## Cu(111)/ML BiOCl contact
ML-r2SCAN+rVV10 results
unrelaxed work of separation: 0.4 J/m²

## TaN(100)/ML SnSe2 contact
ML-r2SCAN+rVV10 results
unrelaxed work of separation: 3.6 J/m²